Estimates for ideal, clean interfaces

Task: estimate the ML-r2SCAN+rVV10 result for rhombohedral LaAlO₃(101̄4) covered by cubic CsBr(110).
Answer: work of separation 0.49 J/m2

Q: What does ML-r2SCAN+rVV10 give for orthorhombic SiS₂(100) covered by fcc Cu(110) (remark: this method failed a lab check: work of separation)?
A: The work of separation is 0.46 J/m2.